* rhombohedral InCrO3 (space group R3c), hydrogen at an interstitial site (H_i): ML-DD-RSH-CAM (remark: further charges may be stable) (0/-) level relative to the valence band maximum 4.5 eV
* LaAl7N8 (space group Cm), N on Al's site: ML-HSE06 (remark: further charges may be stable) (0/-) level relative to the valence band maximum 2.3 eV
* tetragonal CaMg3SiN4 (space group I4_1/a), silicon-site carbon (CSi): ML-HSE06 (remark: further charges may be stable) (0/-) level relative to the valence band maximum 3.2 eV
* orthorhombic Na2AuSb (space group Cmcm), gold monovacancy (VAu): ML-r2SCAN+rVV10 with HSE06 band edges (remark: further charges may be stable) (0/-) level relative to the valence band maximum 0.3 eV
* triclinic Sr2ZrTiO6 (space group P-1), zirconium-site cobalt (CoZr): ML-r2SCAN with HSE06 band edges (remark: further charges may be stable) (0/-) level relative to the valence band maximum 1.5 eV
* CdAl4As4S (space group R3m), As on S's site: ML-HSE06 (remark: further charges may be stable) (0/-) level relative to the valence band maximum 0.5 eV
* KTa3O8 (space group Cmcm), K vacancy: ML-HSE06 (remark: further charges may be stable) (0/-) level relative to the valence band maximum 0.7 eV
* hexagonal Zn2TiON2 (space group P6_3mc), antisite zinc on the titanium sublattice (ZnTi): ML-DD-RSH-CAM (remark: further charges may be stable) (0/-) level relative to the valence band maximum 1.2 eV
* triclinic NaPO3 (space group P-1), oxygen-site nitrogen (NO): ML-HSE06 (remark: further charges may be stable) (0/-) level relative to the valence band maximum 2.5 eV
* monoclinic RuPS (space group P2_1/c), hydrogen at an interstitial site (H_i): ML-HSE06 (remark: further charges may be stable) (0/-) level relative to the valence band maximum 1.1 eV
* CuVO3 (space group R-3), Rh on V's site: ML-r2SCAN with HSE06 band edges (remark: further charges may be stable) (0/-) level relative to the valence band maximum 0.6 eV
* orthorhombic SrRu2O4 (space group Pbcm), oxygen monovacancy (VO): ML-r2SCAN with HSE06 band edges (remark: further charges may be stable) (0/-) level relative to the valence band maximum 1.0 eV
* rhombohedral CaPb2Br6 (space group R-3m), interstitial calcium (Ca_i): ML-HSE06 (remark: further charges may be stable) (0/-) level relative to the valence band maximum 3.4 eV
* rhombohedral RbK2Ag3Bi2 (space group R-3m), silver-site strontium (SrAg): ML-r2SCAN with HSE06 band edges (remark: further charges may be stable) (0/-) level relative to the valence band maximum 1.5 eV
* orthorhombic HfO2 (space group Pbca), hafnium-site dysprosium (DyHf): ML-HSE06 (remark: further charges may be stable; 4f levels left out) (0/-) level relative to the valence band maximum 0.6 eV
* tetragonal ZnSiP2 (space group I-42d), antisite phosphorus on the silicon sublattice (PSi): ML-r2SCAN with HSE06 band edges (remark: further charges may be stable) (0/-) level relative to the valence band maximum 2.0 eV
* tetragonal Be2SiS4 (space group P4_2/nbc), antisite sulfur on the silicon sublattice (SSi): ML-r2SCAN with HSE06 band edges (remark: further charges may be stable) (0/-) level relative to the valence band maximum 2.2 eV
* CaB4S7 (space group Pmn21), Tb on Ca's site: ML-HSE06 (remark: further charges may be stable; 4f levels left out) (0/-) level relative to the valence band maximum 3.3 eV
* cubic MgUF6 (space group Fm-3m), uranium monovacancy (VU): ML-HSE06 (remark: further charges may be stable) (0/-) level relative to the valence band maximum 1.8 eV
* K2CuO2 (space group Pbcn), K vacancy: ML-r2SCAN with HSE06 band edges (remark: further charges may be stable) (0/-) level relative to the valence band maximum 1.1 eV
* monoclinic MnVO3 (space group Cc), oxygen-site nitrogen (N_O): ML-r2SCAN with HSE06 band edges (remark: further charges may be stable) (0/-) level relative to the valence band maximum 0.7 eV
* YInO2(O2) (space group Cm), N on O's site: ML-r2SCAN with HSE06 band edges (remark: further charges may be stable) (0/-) level relative to the valence band maximum 2.4 eV
* InGaAlSb3 (space group Imm2), Pd on Al's site: ML-r2SCAN+rVV10 with HSE06 band edges (remark: further charges may be stable) (0/-) level relative to the valence band maximum 0.2 eV
* tetragonal KNaLaSbO5 (space group P4/nmm), sodium monovacancy (VNa): ML-r2SCAN with HSE06 band edges (remark: further charges may be stable) (0/-) level relative to the valence band maximum 1.3 eV
* monoclinic Cu2CdSiTeSe3 (space group Cm), cadmium-site lithium (LiCd): ML-r2SCAN with HSE06 band edges (remark: further charges may be stable) (0/-) level relative to the valence band maximum 0.0 eV
* Be2Sn2As3P (space group C2), Ge on P's site: ML-HSE06 (remark: further charges may be stable) (0/-) level relative to the valence band maximum 0.2 eV
* ScAl16N17 (space group Cmc21), Al on N's site: ML-DD-RSH-CAM (remark: further charges may be stable) (0/-) level relative to the valence band maximum 4.8 eV
* trigonal Sc2CF2 (space group P-3m1), carbon-site boron (BC): ML-HSE06 (remark: further charges may be stable) (0/-) level relative to the valence band maximum 1.1 eV
* orthorhombic CaGeN2 (space group Pna2_1), nitrogen monovacancy (VN): ML-DD-RSH-CAM (remark: further charges may be stable) (0/-) level relative to the valence band maximum 3.3 eV
* NaNbN2 (space group P2/c), Na on N's site: ML-r2SCAN with HSE06 band edges (remark: further charges may be stable) (0/-) level relative to the valence band maximum 1.7 eV
* orthorhombic ScPS4 (space group Cmc2_1), antisite sulfur on the phosphorus sublattice (SP): ML-HSE06 (remark: further charges may be stable) (0/-) level relative to the valence band maximum 1.4 eV
* trigonal CaTiTeO6 (space group P312), titanium-site aluminum (AlTi): ML-r2SCAN with HSE06 band edges (remark: further charges may be stable) (0/-) level relative to the valence band maximum 1.5 eV